Machine-learning estimates, not calculations

Calculations on TiSi2(010) (Cmcm) on a HfGeO4(001) (I41/a) substrate with ML-estimated r²SCAN+rVV10 (remark: this method failed a lab check: work of separation) yield a work of separation (WoS) of 2.3 J/m2.